# Output of a DFT surrogate for real and hypothetical materials

Compound  Functional  Remark  Young's modulus [GPa]
amorphous 79.3SiO₂–7.1La₂O₃–12BaO–1.6Al₂O₃ (mol%)  ML-r2SCAN+rVV10  a learned potential made the glass  63
amorphous 98.5SnO₂–1.5Al₂O₃ (mol%)  ML-r2SCAN+rVV10  a learned potential made the glass  129
amorphous Bi₅₈Sb₂₆Te₁₆  ML-r2SCAN+rVV10  a learned potential made the glass  28.9
amorphous W49Pb34Sb17 oxide  ML-r2SCAN+rVV10  a learned potential made the glass  38.3
amorphous W61Ti39 oxide  ML-r2SCAN+rVV10  a learned potential made the glass  50.7
amorphous Co₉₄H₆ (density 2.857 g/cm³)  ML-r2SCAN+rVV10  a learned potential made the glass  253
amorphous Zn63Se21Si16 oxide  ML-r2SCAN+rVV10  a learned potential made the glass  72
amorphous Mo62Na38 oxide  ML-r2SCAN+rVV10  a learned potential made the glass  36.4
amorphous Sb₁₃Ge₁₅Se₇₂  ML-r2SCAN+rVV10  a learned potential made the glass  15.2
amorphous Sc18In14Y68  ML-r2SCAN+rVV10  a learned potential made the glass  44.7
amorphous Zr₀.₇B₀.₁₈Nb₀.₁₂O₀.₇₈₈N₀.₇₈₈  ML-r2SCAN+rVV10  a learned potential made the glass  141
amorphous 69.6SiO₂–21.7TiO₂–8.7Al₂O₃ (mol%)  ML-r2SCAN+rVV10  a learned potential made the glass  70
amorphous Ni85Ge15 oxide  ML-r2SCAN+rVV10  a learned potential made the glass  99
amorphous 63.9SiO₂–22.4Li₂O–13.6Al₂O₃ (mol%)  ML-r2SCAN+rVV10  a learned potential made the glass  75
amorphous Al₀.₅₃Si₀.₃Ca₀.₁₇O₁.₁₉₇N₀.₂₄₅  ML-r2SCAN+rVV10  a learned potential made the glass  119
amorphous 75WO₃–14SiO₂–11HfO₂ (mol%)  ML-r2SCAN+rVV10  a learned potential made the glass  41.6